# Neural-network predictions (not calculations)

Sn3Sc/a-SiO2 gate stack | ML-r²SCAN (remark: a learned potential made the glass) | unrelaxed Wad: 0.31 J/m²
cubic Cs4VSe4 [P-43n, cubic] | ML-r²SCAN | static dielectric constant ε0: 7.7
monoclinic Rb4BiIn(IO3)10 [C2, monoclinic] | ML-r²SCAN | electron effective mass: 2.9 m0
orthorhombic C5H5ClN4 [Cmce, orthorhombic] | ML-r²SCAN+rVV10 | electron effective mass: 4.3 m0
a-NGaO4/GaN interface | ML-r²SCAN with hybrid band edges (remark: a learned potential made the glass; this method failed a lab check) | electron barrier from GaN into NGaO4: 2.10 eV
LaZn(110) (Pm-3m)/LaLuO3(100) (Pnma) | ML-r²SCAN+rVV10 (remark: this method failed a lab check) | interfacial work of separation: 1.65 J/m²
rhombohedral LiNbGaAgWO8 [R3, rhombohedral] | ML-r²SCAN | static dielectric constant ε0: 35.0
a-Be0.6Hf0.4O2.3/1L WS2 interface | ML-r²SCAN with hybrid band edges (remark: a learned potential made the glass; this method failed a lab check) | electron barrier from WS2 into Be0.6Hf0.4O2.3: 2.00 eV
triclinic CuSnPClO4 [P-1, triclinic] | ML-HSE | estimated bandgap: 2.89 eV
Y4Sc2GaAg5 [Cmmm], neutral Sc vacancy, Sc-rich | ML-r²SCAN | ΔEf: 1.69 eV
triclinic Ag2SnSiSe2As2 [P-1, triclinic], missing As atom | ML-DD-RSH-CAM (remark: further charges may be stable) | (0/1-) level relative to the valence band maximum: 0.45 eV
(010)-oriented triclinic C28H30O2N8Se8Ti4 surface [P-1, triclinic] | ML-r²SCAN+rVV10 | VBM depth below vacuum: 4.86 eV
film of Cu(001) on KTaO3(110) | ML-r²SCAN+rVV10 with HSE06 band edges | n-type Schottky barrier: -0.38 eV
Na0.5Ag0.5NbO3/La0.5Y0.5ScO3 heterostructure on a (001) K0.5Ag0.5TaO3 substrate | an ML model of a dielectric-dependent hybrid with spin–orbit coupling (remark: this method failed a lab check) | electron barrier from Na0.5Ag0.5NbO3 into La0.5Y0.5ScO3: 3.14 eV
film of Fe(110) on PbF2(111) | ML-r²SCAN+rVV10 with HSE06 band edges | n-type Schottky barrier: 2.25 eV
monoclinic Y6Ni2Al [P2, monoclinic] | ML-r²SCAN | bulk resistivity at room temperature: 245 μΩ-cm